Estimated by a model fitted to DFT

compound & space group & system & theory & remark & result \\
\hline
hexagonal GaN & - & Si-Li pair (SiN–LiGa) & estimated DFT-HSE06 & shallow levels aren't counted & (3+/4+) CTL below the CBM 2.52 eV \\
SiC & F-43m & C-vacancy-assisted migration of C-site S, 3C, neutral charge state & ML-estimated DFT-r2SCAN & - & migration barrier 3.86 eV \\
monoclinic HfO2 & P21/c & Mo on Hf's site next to Si on Hf's site & ML-DFT-HSE06 & - & binding energy (($\mathrm{Mo_{Hf}}$–$\mathrm{Si_{Hf}}$)$^{3+}$ formed from $\mathrm{Mo_{Hf}}^{2+}$ + $\mathrm{Si_{Hf}}^{1+}$, isolated defects minus complex) 0.21 eV \\
ZrO$_2$ & P2$_1$/c & O-vacancy-assisted migration of O-site Ga, monoclinic, 1+ charge state & estimated DFT-HSE06 & - & migration barrier 2.79 eV \\
BN & P6$_3$/mmc & $\mathrm{La_{i}}$ migration, hexagonal, 3+ charge state & surrogate DFT-r2SCAN & - & migration barrier 0.8 eV \\
α-Al$_2$O$_3$ & - & O-Al pair ($\mathrm{O_{i}}$–$\mathrm{Al_{O}}$) & estimated DFT-HSE06 & - & binding energy (($\mathrm{Al_{O}}$–$\mathrm{O_{i}}$)$^{5+}$ formed from $\mathrm{Al_{O}}^{5+}$ + $\mathrm{O_{i}}^{0}$, isolated defects minus complex) 2.5 eV \\
2H-WS2 & P63/mmc & Mo on W's site next to Ti on W's site & ML-predicted DFT-HSE06 & - & binding energy (E$_F$ at the VBM, isolated defects minus complex) -0.13 eV \\
low quartz (SiO$_2$) & - & Li-F pair ($\mathrm{Li_{i}}$–$\mathrm{F_{O}}$) & ML-predicted DFT-HSE06 & - & binding energy (($\mathrm{F_{O}}$–$\mathrm{Li_{i}}$)$^{0}$ formed from $\mathrm{F_{O}}^{1-}$ + $\mathrm{Li_{i}}^{1+}$, isolated defects minus complex) 1.76 eV \\